Predictions of a model fitted to DFT for materials that may not exist (not calculations):

crystal; space group; system; method; remark; (0/-) acceptor level above the valence band [eV]
Mg3WN4; Pmn21; Li substituting for Mg (Li_Mg); ML-r²SCAN with HSE06 band edges; further charges may be stable; 0.8
HgCd3Te4; P-43m; C on Te's site; ML-r²SCAN+rVV10 with HSE06 band edges; further charges may be stable; 0.4